According to ML-r2SCAN with HSE06 band edges, a VGe2/Si (111) stack (remark: this method failed a lab check) has a ΦBn of 0.51 eV.
According to ML-r2SCAN meta-GGA, Cu2InZn (No. 129) has a compression modulus of 100 GPa.
At the ML-r2SCAN+D4 level, MgC4O2H14Cl4 (P21/c) shows a compression modulus of 13.5 GPa.
At the ML-r2SCAN with HSE06 band edges level, an YGa/GaP (001) stack (remark: this method failed a lab check) shows a ΦBn of 0.91 eV.
According to ML-r2SCAN meta-GGA, Au11Bi3Hf4Pd36 (No. 123) has a predicted VBM–CBM gap of 0.00 eV.
According to ML-r2SCAN+rVV10 with HSE06 band edges, Fm-3m K2O(110) on P-4m2 Si3Ge(110) [diamond structure (100)], fit 2 has a VBO (K2O − Si3Ge) of -2.37 eV.
According to ML-r2SCAN meta-GGA, Ga-doped Ag at 650 K has a segregation free energy at grain boundaries (ΔF_seg) of -0.19 eV.
At the ML-r2SCAN+rVV10 with HSE06 band edges level, a film of rhombohedral ZnSnF6 (01-12) on tetragonal GeO2 (100) shows a VBO (ZnSnF6 − GeO2) of -1.57 eV.
At the ML-HSE06 with spin–orbit coupling level, the junction between Zn0.1875Cd0.8125Se0.5625Te0.4375 and In0.6875Al0.0625Ga0.25As0.75Sb0.25, pseudomorphic on GaSb(110) (remark: this method failed a lab check) shows a VBO (Zn0.1875Cd0.8125Se0.5625Te0.4375 − In0.6875Al0.0625Ga0.25As0.75Sb0.25) of -0.58 eV.
According to ML-r2SCAN+rVV10 with HSE06 band edges, monolayer PtTe2 on ZrSiSe (remark: this method failed a lab check) has a ΦBn of 0.92 eV.
According to ML-r2SCAN+rVV10, Ba4BiOTe (No. 63) has a compression modulus of 35.1 GPa.
According to ML-HSE06 hybrid DFT, lanthanum disilicate (No. 62) has an electronic part of the relative permittivity (εel) of 3.12.
According to ML-HSE06 hybrid DFT, Cs2F12Ga3Na (No. 164) has a predicted VBM–CBM gap of 8.14 eV.
At the ML-r2SCAN meta-GGA level, a (0001) slab of AlGeTe3 (No. 162) shows an IP of 5.61 eV.
At the ML-r2SCAN meta-GGA level, the neutral Va_H defect in C5H6N2O2 (No. 72) (H-rich) shows a defect formation energy of 2.04 eV.
According to ML-r2SCAN meta-GGA, a (101) slab of P4TcV (No. 11) has a WF of 5.04 eV.